These calculated values have been blurred a little, so none is exact.

If you need the association energy (Fermi level at the conduction band minimum, positive = bound) for F on O's site next to interstitial H in α-quartz GeO2 (P3121) (remark: the host may rearrange around H_i(-1)), approximate HSE06 gives 0.03 eV.
In the approximate HSE06 description of the vacancy–Zn complex (Vac_O–Zn_Al) in sapphire (Al2O3), the association energy (Fermi level at the valence band maximum, positive = bound) is about 0.29 eV.
The approximate HSE06 functional places the association energy ((Mo_W-N_Se)[-] formed from Mo_W[0] + N_Se[-], positive = bound) for the N–Mo complex (N_Se–Mo_W) in 2H-Se2W at about 0.1 eV.
Approximate HSE06 association energy (Fermi level at the conduction band minimum, positive = bound) for the Ti–P complex (Ti_Hf–P_Si) in hafnon (HfO4Si) (remark: P_Si–Ti_Hf(-5) may not be converged; some electrons of P_Si(-5) may be the host's own; P_Si(-5) may not be converged): -1.5 eV.
The value we adopt for the approximate HSE06 association energy (Fermi level at the host's own trapped hole's level, positive = bound) of the La–Al complex (La_Zr–Al_Zr) in ordered Hf0.5Zr0.5O2 (Pc, an ordered alloy) (remark: the host may rearrange around Al_Zr–La_Zr(0); the host may rearrange around Al_Zr(+1); the host may rearrange around La_Zr(+2)) is about 1.11 eV.
For the F–Te complex (F_i–Te_Si) in c-Si, the association energy ((Te_Si-F_i)[0] formed from Te_Si[+] + F_i[-], positive = bound) at the approximate HSE06 level of theory is about 0.85 eV.
For the association energy ((F_O-Vac_O)[+] formed from F_O[+] + Vac_O[0], positive = bound) of the vacancy–F complex (Vac_O–F_O) in wurtzite BeO, approximate r²SCAN yields about 0.36 eV.
At the approximate PBE0 level, the association energy ((Be_Ga-S_O)[3+] formed from Be_Ga[-] + S_O[4+], positive = bound) for the S–Be complex (S_O–Be_Ga) in beta-Ga2O3 (remark: S_O(+4) may not be converged; the host may rearrange around S_O(+4)) is about 2.59 eV.
Method: approximate r²SCAN; property: association energy ((F_O-Vac_Ti)[+] formed from F_O[+] + Vac_Ti[0], positive = bound); structure: the vacancy–F complex (Vac_Ti–F_O) in rutile O2Ti (P4_2/mnm) (remark: sensitive to the host's soft mode; the host may rearrange around F_O–v_Ti(+1); F_O–v_Ti can rearrange into a lower defect; the host may rearrange around v_Ti(0)); value: 0.36 eV.
Checked the approximate HSE06 association energy ((O_N-O_N)[0] formed from O_N[-] + O_N[+], positive = bound) for the O–O complex (O_N–O_N) in BN (F-43m) and got 2.00 eV.
Note on the vacancy–Hf complex (Vac_O–Hf_Al) in rhombohedral perovskite AlLaO3: association energy ((Hf_Al-Vac_O)[3+] formed from Hf_Al[+] + Vac_O[2+], positive = bound) with approximate PBE0 is about -0.8 eV.
Note that the approximate r²SCAN association energy ((O_P-Si_Ga)[2+] formed from O_P[+] + Si_Ga[+], positive = bound) for the Si–O complex (Si_Ga–O_P) in zinc-blende GaP (F-43m) is -0.26 eV.
